{"compound": "tetragonal Ge₃PrRh", "space_group": "I4mm, no. 107", "method": "ML-DFT-r2SCAN", "room-temperature resistivity [uOhm cm]": 25.6}
{"compound": "tetragonal CoPt₈", "space_group": "I4/mmm, no. 139", "method": "ML-PBEsol+SOC", "room-temperature resistivity [uOhm cm]": 10.5}
{"compound": "orthorhombic Au₄Pb₂Tl₂Y₃", "space_group": "Pmmm, no. 47", "method": "ML-DFT-r2SCAN", "room-temperature resistivity [uOhm cm]": 35.5}
{"compound": "tetragonal CCaMn", "space_group": "P4/nmm, no. 129", "method": "ML-DFT-r2SCAN", "room-temperature resistivity [uOhm cm]": 31.5}
{"compound": "tetragonal Au₂BiCa₂", "space_group": "P4/mbm, no. 127", "method": "ML-DFT-r2SCAN", "room-temperature resistivity [uOhm cm]": 28.9}
{"compound": "tetragonal CoN₂Pd₂Ru", "space_group": "P4mm, no. 99", "method": "ML-DFT-r2SCAN", "room-temperature resistivity [uOhm cm]": 20.5}
{"compound": "tetragonal CoGa₄Sc₂Si₂", "space_group": "I4/mmm, no. 139", "method": "ML-DFT-r2SCAN", "room-temperature resistivity [uOhm cm]": 23.5}
{"compound": "hexagonal Hf₃Si₅", "space_group": "P-62m, no. 189", "method": "ML-DFT-r2SCAN", "room-temperature resistivity [uOhm cm]": 29.1}
{"compound": "Al3Co4SiB2", "space_group": "P-3m1", "method": "ML-DFT-r2SCAN", "room-temperature resistivity [uOhm cm]": 17.7}
{"compound": "orthorhombic Dy₂Si₄Th", "space_group": "Immm, no. 71", "method": "ML-DFT-r2SCAN", "room-temperature resistivity [uOhm cm]": 34.4}
{"compound": "tetragonal B₁₂NbTi₆V", "space_group": "P-42m, no. 111", "method": "ML-DFT-PBEsol", "room-temperature resistivity [uOhm cm]": 9.3}
{"compound": "rhombohedral PdSe₇TaY", "space_group": "R3m, no. 160", "method": "ML-DFT-r2SCAN", "room-temperature resistivity [uOhm cm]": 118}
{"compound": "cubic Co₄MgTb", "space_group": "F-43m, no. 216", "method": "ML-DFT-PBEsol", "room-temperature resistivity [uOhm cm]": 28.5}
{"compound": "Dy4MgGa3B16", "space_group": "Pmm2", "method": "ML-DFT-r2SCAN", "room-temperature resistivity [uOhm cm]": 12.7}
{"compound": "orthorhombic PTiV", "space_group": "Pnma, no. 62", "method": "ML-DFT-PBEsol", "room-temperature resistivity [uOhm cm]": 34.9}
{"compound": "cubic CuSnSr", "space_group": "P2₁3, no. 198", "method": "ML-DFT-r2SCAN", "room-temperature resistivity [uOhm cm]": 50}
{"compound": "orthorhombic GaRu₄V₃", "space_group": "Pmmm, no. 47", "method": "ML-DFT-r2SCAN", "room-temperature resistivity [uOhm cm]": 52}
{"compound": "trigonal C₉Co₃GeMoNb₈", "space_group": "P31m, no. 157", "method": "ML-DFT-r2SCAN", "room-temperature resistivity [uOhm cm]": 88}
{"compound": "In2SiSe", "space_group": "R-3m", "method": "ML-DFT-r2SCAN", "room-temperature resistivity [uOhm cm]": 43.7}
{"compound": "GdNbTa", "space_group": "P4/nmm", "method": "ML-DFT-PBEsol", "room-temperature resistivity [uOhm cm]": 57}
{"compound": "tetragonal Ge₇InZr₄", "space_group": "I-4m2, no. 119", "method": "ML-DFT-r2SCAN", "room-temperature resistivity [uOhm cm]": 36.3}
{"compound": "tetragonal As₂₃Bi₁₃Cr₁₄Sc₇", "space_group": "P-42m, no. 111", "method": "ML-DFT-PBEsol", "room-temperature resistivity [uOhm cm]": 80}
{"compound": "tetragonal GaLaPt₃", "space_group": "P4mm, no. 99", "method": "ML-DFT-r2SCAN", "room-temperature resistivity [uOhm cm]": 12.2}
{"compound": "SnSbPtAu6", "space_group": "P3m1", "method": "ML-PBEsol+SOC", "room-temperature resistivity [uOhm cm]": 25.5}
{"compound": "Sc5Tm4Se", "space_group": "I4/mmm", "method": "ML-PBEsol+SOC", "room-temperature resistivity [uOhm cm]": 133}
{"compound": "monoclinic Al₇Si₂Sn₂", "space_group": "C2, no. 5", "method": "ML-DFT-PBEsol", "room-temperature resistivity [uOhm cm]": 15.2}
{"compound": "hexagonal CuPdSr₂", "space_group": "P6₃/mmc, no. 194", "method": "ML-DFT-r2SCAN", "room-temperature resistivity [uOhm cm]": 11.1}
{"compound": "Sr3Zn2", "space_group": "R-3", "method": "ML-DFT-r2SCAN", "room-temperature resistivity [uOhm cm]": 80}
{"compound": "tetragonal La₈PSn₅", "space_group": "I-4, no. 82", "method": "ML-PBEsol+SOC", "room-temperature resistivity [uOhm cm]": 258}
{"compound": "rhombohedral SnU", "space_group": "R-3m, no. 166", "method": "ML-DFT-PBEsol", "room-temperature resistivity [uOhm cm]": 70}
{"compound": "CaMg6Zn2", "space_group": "P-31m", "method": "ML-DFT-r2SCAN", "room-temperature resistivity [uOhm cm]": 11.6}
{"compound": "rhombohedral MgSb₃Zn₃", "space_group": "R-3, no. 148", "method": "ML-PBEsol+SOC", "room-temperature resistivity [uOhm cm]": 58}